Estimates, from a fitted model

Columns: ML-estimated bandgap [eV]; ML-estimated α_L [10⁻⁶/K]; ML-estimated formation enthalpy [eV/atom]; ML-estimated bulk modulus [GPa]; ML-estimated melting point [K]
Cs₃Y₆ClO₁₀ [R3m, No. 160] | 5.2 15.0 -3.3 85 2000
BiClO₀.₃S₀.₇ | 1.9 20.0 -0.9 36.1 790
Nb₂BaSe₂O₄ | 1.7 10.2 -2.5 69 1600
Fe0.98Ru0.02As2 | 0.21 10.4 -0.29 126 1300
Li0.6Sn1.6Ba0.4As2 | 0.43 15.2 -0.47 46.0 990
SbOP | 1.8 14.3 -0.9 24.0 840
ErH₃ | 2.6 13.2 -0.62 90 1400
LiZn2BBr2O3 | 6.0 16.5 -2.0 32.5 1000
Tl₂Zn₃Se₆O₁₈ | 4.3 21.0 -1.1 35.9 820
BaAs₀.₂P₀.₈Se₃ | 2.2 17.2 -1.1 27.2 1100
CsGaS₂.₈₅Zn₀.₁₅ | 3.1 21.5 -1.1 20.5 1000
Gd₃Mg₀.₅SiSe₀.₀₂S₆.₉₈ | 2.8 11.1 -1.9 71 1600
Cu1.9Ag0.1ZnSnSe4 | 1.0 9.2 -0.48 60 1100
Ti0.9Sc0.1Se2 | 0.08 16.5 -1.3 38.6 1400
CaZnO₂ | 4.4 12.7 -2.5 115 1900
RbBF₆ | 5.4 33.1 -2.5 12.6 370
PrNiB₅O₁₀ | 4.4 7.9 -2.7 172 1600
NaYb0.97Lu0.03P2S6 | 1.8 17.3 -1.0 32.3 1100
AlKGeO4 | 6.0 11.5 -2.6 53 1500
BaWSiO5 | 1.4 7.7 -2.8 111 1700
La₁.₈In₀.₂Se₃ | 1.7 14.1 -2.1 65 1800
Zn0.2In0.7P0.8S0.3 | 1.7 6.7 -0.49 60 1300
Cd0.88Zn3.12GeS6Co0.005 | 3.0 8.1 -0.8 54 1300
TlErS₃ | 2.0 13.1 -1.3 43.5 1200